Surrogate-model predictions

Formula & Space group & Case & Theory & Remark & Result \\
\hline
gallium nitride (GaN) & - & La at the Ga position neighboring Ge at the Ga position & ML-HSE06 & - & binding energy (positive if they attract) (Ge_Ga(+1) + La_Ga(0) → Ge_Ga–La_Ga(+1)) 0.11 eV \\
4H-silicon carbide & - & Cr interstitial defect neighboring N at the C position & ML-HSE06 & shallow levels aren't counted & transition level above valence band (+1/0) 2.38 eV \\
monoclinic hafnium oxide & - & Li interstitial defect neighboring a H interstitial defect & estimated HSE06 & shallow levels aren't counted & transition level below conduction band (0/-2) 0 eV \\
α-alumina & R-3c & Li at the Al position neighboring F at the O position & surrogate HSE06 & shallow levels aren't counted & transition level above valence band (+1/0) 0.88 eV \\
monoclinic ZrO2 & P21/c & C on Zr's site next to C on Zr's site & ML-HSE06 & shallow levels aren't counted & transition level above valence band (0/-2) 3.7 eV \\